# Neural-network predictions for materials that may not exist (not calculations)

ML-r2SCAN+rVV10 shifted to the HSE06 gap run on BaAgSbSe3 (C2/m) finished: direct absorption coefficient at 589 nm = 8.8 per μm
ML-r2SCAN+U shifted to the HSE06 gap run on GaNi3(WO4)4 (P-1) finished: direct absorption coefficient at 589 nm = 1.9 per μm
ML-r2SCAN+rVV10 shifted to the HSE06 gap run on C12H8IP3 (P-1) finished: direct absorption coefficient at 589 nm = 0.0 per μm
ML-r2SCAN+rVV10 shifted to the HSE06 gap run on AcHIF (R3m) finished: direct absorption coefficient at 589 nm = 0.0 per μm
ML-r2SCAN shifted to the HSE06 gap run on RbMg2Ag3Mo2O8 (P-1) finished: direct absorption coefficient at 589 nm = 3.4 per μm
ML-r2SCAN+rVV10 shifted to the HSE06 gap run on (NH4)3(HMoO4)(MoO4) (C2) finished: direct absorption coefficient at 589 nm = 0.0 per μm
ML-r2SCAN shifted to the HSE06 gap run on KAcBe2H8 (P-3) finished: direct absorption coefficient at 589 nm = 0.0 per μm
ML-r2SCAN shifted to the HSE06 gap run on Na4RhF7 (F-43m) finished: direct absorption coefficient at 589 nm = 0.0 per μm